{"compound": "Sr2LaTaN4", "space_group": "P1, triclinic", "method": "ML-HSE", "predicted minimum direct band gap with spin-orbit coupling [eV]": 2.86}
{"compound": "Ba2CaSnSe4", "space_group": "P2/m, monoclinic", "method": "ML-HSE", "predicted minimum direct band gap with spin-orbit coupling [eV]": 2.21}
{"compound": "ZnGaSbF6", "space_group": "P3, trigonal", "method": "ML-HSE", "predicted minimum direct band gap with spin-orbit coupling [eV]": 4.46}
{"compound": "KBeSbS3", "space_group": "C2/c, monoclinic", "method": "ML-HSE", "predicted minimum direct band gap with spin-orbit coupling [eV]": 2.68}
{"compound": "YAgPoSe", "space_group": "P21, monoclinic", "method": "ML-r2SCAN+rVV10", "predicted minimum direct band gap with spin-orbit coupling [eV]": 0.59}
{"compound": "Rb2Li3Cl5", "space_group": "C2/m, monoclinic", "method": "ML-HSE", "predicted minimum direct band gap with spin-orbit coupling [eV]": 6.60}
{"compound": "Rb2La2Sc2Te2Se5", "space_group": "P-1, triclinic", "method": "ML-HSE", "predicted minimum direct band gap with spin-orbit coupling [eV]": 2.17}
{"compound": "Al(PH3)2I3", "space_group": "P312, trigonal", "method": "ML-r2SCAN+rVV10", "predicted minimum direct band gap with spin-orbit coupling [eV]": 2.76}
{"compound": "LaSiTe3", "space_group": "P-31m", "method": "ML-r2SCAN+rVV10", "predicted minimum direct band gap with spin-orbit coupling [eV]": 1.37}
{"compound": "CoOsSiP7", "space_group": "Pc", "method": "ML-r²SCAN", "predicted minimum direct band gap with spin-orbit coupling [eV]": 0.91}
{"compound": "PbDy2Te4", "space_group": "P2/m, monoclinic", "method": "ML-HSE", "remark": "4f levels left out", "predicted minimum direct band gap with spin-orbit coupling [eV]": 1.23}
{"compound": "Ba2Ca2P2S", "space_group": "I4/mmm, tetragonal", "method": "ML-HSE", "predicted minimum direct band gap with spin-orbit coupling [eV]": 1.21}
{"compound": "Cs2Hg(SO3)2", "space_group": "R-3m, rhombohedral", "method": "ML-r²SCAN", "predicted minimum direct band gap with spin-orbit coupling [eV]": 3.08}
{"compound": "FrK3Tl2Cl6", "space_group": "C2/m", "method": "ML-HSE", "predicted minimum direct band gap with spin-orbit coupling [eV]": 4.69}
{"compound": "GaMoO4F", "space_group": "P4/nmm, tetragonal", "method": "ML-r2SCAN+rVV10", "predicted minimum direct band gap with spin-orbit coupling [eV]": 3.53}
{"compound": "Li6US6", "space_group": "R-3m, rhombohedral", "method": "ML-HSE", "predicted minimum direct band gap with spin-orbit coupling [eV]": 1.98}
{"compound": "In3Ga3TeO12", "space_group": "I4/mmm, tetragonal", "method": "ML-HSE", "predicted minimum direct band gap with spin-orbit coupling [eV]": 2.87}
{"compound": "CaSn(PO4)2", "space_group": "P-3, trigonal", "method": "ML-r²SCAN", "predicted minimum direct band gap with spin-orbit coupling [eV]": 4.86}
{"compound": "Y2ZrAg3BiS8", "space_group": "P-3m1, trigonal", "method": "ML-r2SCAN+rVV10", "predicted minimum direct band gap with spin-orbit coupling [eV]": 1.59}
{"compound": "K6Tc3At2I4Br12", "space_group": "P21, monoclinic", "method": "ML-r2SCAN+rVV10", "predicted minimum direct band gap with spin-orbit coupling [eV]": 1.18}
{"compound": "GeTa2O6", "space_group": "P1, triclinic", "method": "ML-HSE", "predicted minimum direct band gap with spin-orbit coupling [eV]": 3.40}
{"compound": "GaGe2BiPd2F9", "space_group": "P3m1, trigonal", "method": "ML-r2SCAN+rVV10", "predicted minimum direct band gap with spin-orbit coupling [eV]": 0.75}
{"compound": "Ti3Sn5S12", "space_group": "Pm, monoclinic", "method": "ML-HSE", "predicted minimum direct band gap with spin-orbit coupling [eV]": 0.88}
{"compound": "Li2NaPaS4", "space_group": "P2/m, monoclinic", "method": "ML-r²SCAN", "predicted minimum direct band gap with spin-orbit coupling [eV]": 1.61}
{"compound": "NaTlHPO3", "space_group": "C2, monoclinic", "method": "ML-HSE", "predicted minimum direct band gap with spin-orbit coupling [eV]": 4.78}
{"compound": "LaCeAsO2", "space_group": "I4mm, tetragonal", "method": "ML-HSE", "predicted minimum direct band gap with spin-orbit coupling [eV]": 0.36}
{"compound": "SrCd4F10", "space_group": "R-3m, rhombohedral", "method": "ML-HSE", "predicted minimum direct band gap with spin-orbit coupling [eV]": 5.56}
{"compound": "NaPt2IBr4", "space_group": "C2/m", "method": "ML-r2SCAN+rVV10", "predicted minimum direct band gap with spin-orbit coupling [eV]": 1.39}
{"compound": "Ca2TaN3", "space_group": "Cmce", "method": "ML-r²SCAN", "predicted minimum direct band gap with spin-orbit coupling [eV]": 2.48}
{"compound": "CsLiNaSb", "space_group": "P-3m1", "method": "ML-HSE", "predicted minimum direct band gap with spin-orbit coupling [eV]": 1.07}
{"compound": "HgSbS", "space_group": "Cc", "method": "ML-HSE", "predicted minimum direct band gap with spin-orbit coupling [eV]": 1.04}
{"compound": "CsSn2F5", "space_group": "I4/mmm, tetragonal", "method": "ML-r2SCAN+rVV10", "predicted minimum direct band gap with spin-orbit coupling [eV]": 3.55}